Surrogate-model predictions for known or invented materials (not first-principles results):

We ran ML-r2SCAN+rVV10 on monoclinic BiYSe$_3$ (P2$_1$/m, monoclinic) and found that its direction-averaged phonon thermal conductivity of the isotopically pure crystal at 300 K from the Boltzmann transport equation with r2SCAN is 1.89 W m⁻¹ K⁻¹.
We ran ML-r2SCAN+rVV10 on trigonal Ag$_2$Sc$_2$ZrS$_6$ (P$\bar{3}$1m, trigonal) (temperature: 300 K) and found that its κ$_L$ (isotopically pure) is 1.12 W m⁻¹ K⁻¹.
We ran ML-r2SCAN+rVV10 on monoclinic K$_3$Sc$_2$SbTe$_6$ (C2/m, monoclinic) (temperature: 300 K) and found that its κ$_L$ (isotopically pure) is 1.46 W m⁻¹ K⁻¹.
We ran ML-r²SCAN on monoclinic AuInS$_4$ (P2/m, monoclinic) (temperature: 300 K) and found that its κ$_L$ (isotopically pure) is 9.5 W m⁻¹ K⁻¹.
When monoclinic C$_9$H$_{14}$BrNO (Cc, monoclinic) is calculated with ML-r²SCAN, the direction-averaged phonon thermal conductivity of the isotopically pure crystal at 300 K from the Boltzmann transport equation with r2SCAN is 1.04 W m⁻¹ K⁻¹.
We ran ML-r²SCAN on monoclinic C$_{10}$H$_{12}$O$_4$S (P2$_1$, monoclinic) (temperature: 300 K) and found that its κ$_L$ (isotopically pure) is 1.30 W m⁻¹ K⁻¹.
When monoclinic Li$_2$CuF$_5$ (C2/c, monoclinic) (temperature: 300 K) is calculated with ML-r2SCAN+rVV10, the κ$_L$ (isotopically pure) is 2.58 W m⁻¹ K⁻¹.
When tetragonal SiTe$_2$ (I$\bar{4}$, tetragonal) (temperature: 300) is calculated with ML-r²SCAN, the direction-averaged phonon thermal conductivity of the isotopically pure crystal at 300 K from the Boltzmann transport equation with r2SCAN is 1.42 W m⁻¹ K⁻¹.